None of the values below was calculated or measured; each is a machine-learned estimate of what the named method would yield. Some random noise has been added.

Applied to Li substituting for Ga paired with an interstitial vanadium atom at nearest-neighbour distance in GaP, ML-estimated HSE06 gives the binding energy (energy released when two neutral defects form a neutral pair) as 2.9 eV.
Using ML-estimated HSE06, we find that the pair binding energy (neutral charge states, negative if unbound) for In2O3 with a vacant In site sitting right next to the Cd-on-In substitution is 0.1 eV.
For rutile GeO2 containing a single Zr interstitial and the Br_O substitutional defect as nearest neighbours, the ML-estimated HSE06 defect-pair binding energy (all species neutral, positive for attraction) is -1.14 eV.
In this work, the binding energy (drop in energy from two distant neutral defects to one neutral pair) for the Nb_La substitutional defect immediately neighbouring H at an interstitial site in LaAlO3 at the ML-estimated HSE06 level is 2.6 eV.
Q: What is the ML-estimated HSE06 neutral complex binding energy for the nearest-neighbour pair of a single Si atom replacing O and one Br atom in place of a host O atom in TiO2 (I41/amd)? A: 0.23 eV.
The defect-pair binding energy (all species neutral, positive for attraction) for substitutional H on the P site paired with an interstitial Sc atom at nearest-neighbour distance in zinc-blende GaP, according to ML-estimated HSE06, is 2.6 eV.
With exchange and correlation described by ML-estimated HSE06, the pair binding energy (energy of the isolated neutral defects minus that of the neutral pair) for the Zr interstitial with a substitutional Zn atom as its nearest neighbour in diamond is 6.54 eV.
ML-estimated HSE06 | the nearest-neighbour pair of the As vacancy and P occupying one Al site in zinc-blende AlAs | pair stabilization energy (energy saved by combining two neutral defects into a neutral complex) | 2.9 eV
Turning to Re on the Sc sublattice immediately neighbouring O at an interstitial site in Sc2O3 (Ia-3), the ML-estimated HSE06 binding energy (drop in energy from two distant neutral defects to one neutral pair) amounts to 2.0 eV.
For a defect pair in monolayer MoTe2 with substitutional Ba on the Te site next to the Sc_Te substitutional defect, we find the ML-estimated HSE06 pair binding strength (energy by which the neutral pair lies below its separate neutral constituents) to be 0.3 eV.
In ML-estimated HSE06, the defect-pair binding energy (all species neutral, positive for attraction) associated with a defect pair in bixbyite Sc2O3 with Nb at a site normally held by Sc next to the O vacancy is -0.5 eV.
Using ML-estimated HSE06, we find that the association energy (energy released on pairing, with all species neutral) for rutile SnO2 with an extra Li atom between lattice sites sitting right next to Na at a site normally held by Sn is about 3.5 eV.
